Estimates, from a fitted model

# ML-estimated band-gap energy [eV]; ML-estimated average atomic volume [Å³/atom]
O3 Ta2 is 0.48 12.56
Ga0.87In0.13Se (P-6m2, No. 187) is 1.9 24.9
Ba3Ga0.5Al0.5As3 is 1.0 32.1
Cr1 Ho2 O11 Rb2 W2 is 2.3 13.82
F6 In1 Na1 Rb2 is 7.6 16.25
CuGa0.99Sn0.01S2 is 2.4 18.82
CdIn4B0.4Sb3.6Se is 0.32 31.2
Ca1 Cl1 Fe1 Te2 is 0.9 26.9
P4/nmm AgRbYVO5 is 2.7 15.52
As2 Ge1 S6 Tl2 is 2.0 25.3
P21/c Al1.84Cr0.16Te3 is 1.5 31.6
CdS0.97Se0.03 is 2.4 25.1
Ba1 Ca1 S5 Sm2 (Pnma, No. 62) is 2.6 25.5
CuBSe2 is 3.0 16.96
Zn0.87Mn0.13Ga2Se4 is 2.4 24.1
Li1.8ZnAg0.2GeSe4 is 2.1 23.0